Estimates, from a fitted model

# ML-estimated electron affinity χ [electron volts]; ML-estimated Young's modulus E [gigapascals]
Cs2KRh0.99Ir0.01C6N6 [P21/c, #14]: 1.64 18.2
SH5N2SnBr3: 3.77 17.7
Zn3CrN4 [Pmn21]: 3.93 180
Mn3Ni2Br10: 4.14 27.4
Zn1.73Sn0.27N2: 3.85 186
EuAl2In2S7: 4.08 51
Sc2O1.5S1.5: 3.24 153
SmMg3P3: 3.29 101